strontium copper silicide (SrCuSi) (space group Immm) by ML-r²SCAN → cohesion energy 3.79 eV per atom
copper cobalt titanium telluride (CuCoTi$_2$Te$_6$) (space group Imma) by ML-r²SCAN+rVV10 → cohesion energy 3.88 eV per atom
potassium palladium telluride (KPd$_{14}$Te$_2$) (space group P4/mmm) by ML-r²SCAN+rVV10 → cohesion energy 4.08 eV per atom
Sb$_4$RhBr$_6$N (space group P2$_1$/m) by ML-r²SCAN+rVV10 → cohesion energy 3.00 eV per atom
Ti$_4$Cr$_7$Ga$_{12}$Ni$_2$Ge (space group R3) by ML-r²SCAN → cohesion energy 3.74 eV per atom
cesium rubidium tin phosphide (Cs$_3$RbSn$_4$P$_4$) (space group P6$_3$mc) by ML-r²SCAN → cohesion energy 2.89 eV per atom
ZnSc$_4$Sn(AsO$_4$)$_6$ (space group Cm) by ML-r²SCAN → cohesion energy 5.08 eV per atom
CsLiZn12Al2 (space group P-3m1) by ML-r²SCAN+rVV10 → cohesion energy 1.90 eV per atom
Rh6Ir2Ag (space group Immm) by ML-r²SCAN → cohesion energy 5.44 eV per atom
gallium copper magnesium silicide (GaCuMgSi$_2$) (space group I-4m2) by ML-r²SCAN → cohesion energy 3.54 eV per atom
Zr2HfN4 (space group P2/m) by ML-r²SCAN → cohesion energy 7.07 eV per atom
rubidium lithium bismuth fluoride (Rb$_2$LiBiF$_6$) (space group Fm-3m) by ML-r²SCAN → cohesion energy 3.89 eV per atom
NbIr3Zn2 (space group P-3m1) by ML-r²SCAN → cohesion energy 5.56 eV per atom
Cu24Al7Bi (space group I41/amd) by ML-r²SCAN → cohesion energy 3.92 eV per atom
Ca3Ga4Ge4 (space group C2) by ML-r²SCAN → cohesion energy 3.49 eV per atom
sodium yttrium arsenide (Na$_6$YAs$_3$) (space group R-3m) by ML-r²SCAN → cohesion energy 2.66 eV per atom
lanthanum iridium zinc phosphide (La$_2$Ir$_4$ZnP$_3$) (space group P-4m2) by ML-r²SCAN → cohesion energy 5.83 eV per atom
hafnium manganese nickel telluride (HfMn$_{14}$Ni$_7$Te$_{33}$) (space group C2/c) by ML-r²SCAN → cohesion energy 3.27 eV per atom
Ag$_2$CaSiPo$_4$ (space group I-42m) by ML-r²SCAN+rVV10 → cohesion energy 3.04 eV per atom
Hg8H14CoO12 (space group P21) by ML-r²SCAN+rVV10 → cohesion energy 2.90 eV per atom
intermetallic Sc$_2$Au$_3$ (space group Cmce) by ML-r²SCAN → cohesion energy 4.48 eV per atom
Nb$_6$As$_5$S$_4$ (space group Pm) by ML-r²SCAN → cohesion energy 5.18 eV per atom
intermetallic Ag$_4$Tl$_2$Cd (space group P3m1) by ML-r²SCAN → cohesion energy 2.35 eV per atom
Rb2SnBi2Te4S2 (space group C2/m) by ML-r²SCAN+rVV10 → cohesion energy 3.03 eV per atom
intermetallic CoPt$_9$Zn$_2$ (space group P4/mmm) by ML-r²SCAN → cohesion energy 5.19 eV per atom
strontium protactinium nitride (Sr$_2$PaN$_3$) (space group C2/m) by ML-r²SCAN → cohesion energy 5.54 eV per atom
TaNb6 (space group I4/mmm) by ML-r²SCAN → cohesion energy 6.68 eV per atom
intermetallic YMg$_5$Pt$_2$ (space group Immm) by ML-r²SCAN → cohesion energy 3.64 eV per atom
sodium gallium silicide (NaGaSi) (space group P4/nmm) by ML-r²SCAN → cohesion energy 2.91 eV per atom
CuSbSe2 (space group P3m1) by ML-r²SCAN+rVV10 → cohesion energy 3.30 eV per atom
intermetallic Ti$_{11}$FeIr$_8$Pd$_{14}$ (space group P-4m2) by ML-r²SCAN → cohesion energy 5.74 eV per atom
Ba2Mn6Ag3 (space group P-62m) by ML-r²SCAN → cohesion energy 2.87 eV per atom